compound & symmetry & functional & Debye temperature [K] \\
\hline
monoclinic CaRu₂In₂ & #12 & ML-r2SCAN & 264 \\
cubic Cs₂SbBr₆ & #225 & ML-r²SCAN+rVV10 & 129 \\
monoclinic Co₄Pt & #11 & ML-r2SCAN & 394 \\
tetragonal Sc₂NbMn₃ & #123 & ML-r2SCAN & 346 \\